Formula & Symmetry & Case & Theory & Result \\
\hline
KLaPaCoNiS$_{4}$(10$\bar{1}$) surface & No. 2 & - & ML-RPBE & RPBE adsorption energy of N 0.28 eV \\
MgPt$_{7}$As$_{2}$(314) surface & No. 139 & - & ML-r²SCAN & O adsorption energy (r2SCAN) 0.94 eV \\
La$_{2}$Zr$_{5}$In$_{3}$(010) surface & No. 65 & - & ML-RPBE & RPBE adsorption energy of Cl -2.26 eV \\
V6SnGe & Pm-3 & (100) surface & ML-RPBE & RPBE adsorption energy of Cl -2.24 eV \\
HfCuGa(100) surface & No. 38 & - & an ML model of the study of adsorption in HSE06 (starting from r2SCAN's structures) & adsorption energy E$_{ads}$ of F at the HSE06 level -2.10 eV \\
Pt4SbTe3 & I4/mmm & (100) surface & an ML model of the study of adsorption in HSE06+D4 (starting from r2SCAN+rVV10's structures) & E$_{ads}$ of CO (HSE06+D4) -0.94 eV \\
Hf$_{3}$Ru$_{2}$Cu(103) surface & No. 123 & - & ML-RPBE & RPBE adsorption energy of C 1.25 eV \\
Pd$_{9}$Ag$_{2}$Hg$_{2}$GaSb$_{2}$(110) surface & No. 99 & - & ML-RPBE & RPBE-calculated adsorption energy E$_{ads}$ for OOH 4.01 eV \\
NaTi$_{12}$B$_{6}$N$_{6}$O$_{6}$(0001) surface & No. 189 & - & an ML model of the study of adsorption in HSE06 (starting from r2SCAN's structures) & E$_{ads}$ of OH (HSE06) 0.47 eV \\
BiPd5 & P6/mmm & (0001) surface & ML-RPBE & RPBE-calculated adsorption energy E$_{ads}$ for CO -1.58 eV \\
Ca$_{3}$Zn$_{2}$Al$_{7}$(10$\bar{1}$4) surface & No. 166 & - & ML-RPBE & RPBE adsorption energy of C 2.49 eV \\
α-titanium aluminium carbide 312(0001) surface & - & - & ML-RPBE & RPBE-calculated adsorption energy E$_{ads}$ for OH -2.58 eV \\
Hf3V6C2N6 & I4 & (001) surface & an ML model of the study of adsorption in HSE06 (starting from r2SCAN's structures) & adsorption energy E$_{ads}$ of O at the HSE06 level -0.22 eV \\
SnSb4As3 & R3m & (10-17) surface & ML-RPBE & RPBE-calculated adsorption energy E$_{ads}$ for OH 0.23 eV \\
Nb$_{14}$IrPt(151) surface & No. 65 & - & ML-RPBE & RPBE adsorption energy of N -2.24 eV \\
RhTe & R-3m & (01-15) surface & ML-RPBE & RPBE-calculated adsorption energy E$_{ads}$ for CO -1.02 eV \\
YAu$_{3}$Sn$_{4}$(01$\bar{1}$2) surface & No. 156 & - & ML-RPBE & RPBE adsorption energy of H 0.11 eV \\
Th$_{3}$Si$_{2}$(310) surface & No. 127 & - & ML-r²SCAN & F adsorption energy (r2SCAN) -3.07 eV \\
SmYGe$_{2}$(112) surface & No. 31 & - & an ML model of the study of adsorption in HSE06+D4 (starting from r2SCAN's structures) & E$_{ads}$ of H$_{2}$O (HSE06+D4) -1.02 eV \\
Pd4Rh4IrZn3 & P-3m1 & (0001) surface & ML-RPBE & RPBE adsorption energy of C 2.90 eV \\
Ta4Mo3Pd & Pmmm & (001) surface & ML-r²SCAN & E$_{ads}$ of CO (r2SCAN) -2.70 eV \\
ditantalum pentoxide(111) surface & No. 15 & - & an ML model of the study of adsorption in HSE06+D4 (starting from r2SCAN's structures) & ΔE$_{ads}$ of N (HSE06-D4) 2.20 eV \\
CaZn$_{2}$N$_{2}$(0001) surface & No. 164 & - & ML-r²SCAN & F adsorption energy (r2SCAN) 0.13 eV \\
HfTiMnSb & Cmmm & (221) surface & ML-r²SCAN & E$_{ads}$ of HCOO (r2SCAN) -3.67 eV \\
Mg$_{4}$SeSb$_{3}$(10$\bar{1}$0) surface & No. 194 & - & ML-RPBE & RPBE adsorption energy of Cl -1.40 eV \\
InMo$_{3}$N$_{5}$(001) surface & No. 25 & - & an ML model of the study of adsorption in HSE06+D4 (starting from r2SCAN's structures) & ΔE$_{ads}$ of H (HSE06-D4) -0.57 eV \\
PdIn(011) surface & No. 62 & - & ML-RPBE & RPBE adsorption energy of C 4.36 eV \\
Hf6AlBi2 & P-62m & (11-22) surface & an ML model of the study of adsorption in HSE06+D4 (starting from r2SCAN's structures) & ΔE$_{ads}$ of O (HSE06-D4) -3.67 eV \\
PbY8Bi7Te24 & R3m & (0001) surface & ML-RPBE & RPBE adsorption energy of Cl 0.40 eV \\
Th2Cu3 & Cmcm & (010) surface & an ML model of the study of adsorption in HSE06 (starting from r2SCAN's structures) & adsorption energy E$_{ads}$ of O at the HSE06 level -2.71 eV \\
NbCuAs(210) surface & No. 62 & - & ML-RPBE & RPBE adsorption energy of O -0.85 eV \\
Cs$_{15}$Au$_{16}$(001) surface & No. 25 & - & ML-RPBE & RPBE-calculated adsorption energy E$_{ads}$ for HCOO -1.76 eV \\